Compound  Space group  Theory  ab-plane hole mass [mₑ]
CuZn<sub>2</sub>NaO<sub>4</sub>  P4/mmm  ML-DFT-r2SCAN  1.04
Fr2Se  P31m  ML-r2SCAN+rVV10  3.4
YNi<sub>2</sub>SbO<sub>6</sub>  R3  ML-r2SCAN+U  8.0
Li5AgF8  R-3m  ML-DFT-r2SCAN  9.2
Cu<sub>2</sub>La<sub>2</sub>O<sub>2</sub>TeSe  P4mm  ML-DFT-r2SCAN  0.44
ReIn<sub>2</sub>I<sub>5</sub>Cl  I4mm  ML-r2SCAN+rVV10  1.04
KFr<sub>3</sub>Te<sub>2</sub>  P-4m2  ML-r2SCAN+rVV10  2.84
Sn<sub>2</sub>ZnBeAs<sub>4</sub>  I-42m  ML-r2SCAN+rVV10  0.306